These calculated values have been blurred a little, so none is exact

Q: What does approximate HSE06 give for the H interstitial adjacent to Si at a site normally held by C in C (Fd-3m) (remark: Si_C–H_i(0) is lower with its parts further apart)?
A: The neutral-state association energy is 0.01 eV.

Task: estimate the approximate r2SCAN result for Ge on Al moving with a neighbouring V_Al in charge state -2 in zinc-blende AlAs.
Answer: energy barrier for diffusion (excluding formation) (in all three dimensions) 2.3 eV

Task: estimate the approximate r2SCAN result for interstitially diffusing N in fcc Rh.
Answer: migration barrier (in all three dimensions) 1.41 eV

Q: What does approximate HSE06 give for a complex of carbon replacing an aluminum atom and a carbon atom occupying an oxygen site in α-Al2O3 (R-3c) (remark: the host may rearrange around C_Al–C_O(+4); a level of C_Al–C_O may be missing)?
A: The energy lowering upon pairing, C_Al(+1) + C_O(+3) → C_Al–C_O(+4) is 3.19 eV.

Task: estimate the approximate HSE06 result for P on Si's site next to Ti on Si's site in β-Si3N4.
Answer: binding energy of the complex formed via P_Si(+1) + Ti_Si(-1) → P_Si–Ti_Si(0) 0.4 eV

Q: What does approximate HSE06 give for As substituting for Si with the P-on-Si substitution as its nearest neighbour in SiGe, ordered as zinc blende (the real alloy is random) (remark: As_Si–P_Si(+1) can rearrange into a lower defect; As_Si–P_Si can rearrange into a lower defect)?
A: The +2/+1 thermodynamic level (from VBM) is 0.86 eV.

Q: What does approximate HSE06 give for the O_N substitutional defect with the C_B substitutional defect as its nearest neighbour in cubic BN?
A: The pair binding energy (C_B(-1) + O_N(+1) → C_B–O_N(0)) is 2.79 eV.

Q: What does approximate HSE06 give for Cl on O's site next to Mg on Cu's site in cuprite (Cu2O) (remark: Cl_O–Mg_Cu(0) can rearrange into a lower defect; Cl_O–Mg_Cu can rearrange into a lower defect)?
A: The charge-neutral pair binding energy is 1.4 eV.

Task: estimate the approximate r2SCAN result for Ga interstitial with charge +1 in Hf0.5Zr0.5O2 in hafnia's polar orthorhombic form, with Hf and Zr in alternate (001) planes.
Answer: kinetic barrier to long-range diffusion (along [1 0 0]) 1.96 eV

Task: estimate the approximate HSE06 result for a N_i interstitial beside an extra, interstitial nitrogen atom in monoclinic HfO2 (remark: N_i can rearrange into a lower defect).
Answer: complex binding energy, N_i(-1) + N_i(-1) → N_i–N_i(-2) 1.79 eV

Q: What does approximate HSE06 give for Ca on the Zr sublattice in the first coordination shell of Nb on the Zr sublattice in monoclinic ZrO2 (remark: the host may rearrange around Ca_Zr(0))?
A: The binding energy (positive if they attract) (between neutral defects) is 2.51 eV.

Task: estimate the approximate HSE06 result for a complex of a Ge_Ga substitution and lithium on the gallium site in wurtzite GaN.
Answer: binding energy (positive if they attract) (Fermi level at the valence band's top) 0.32 eV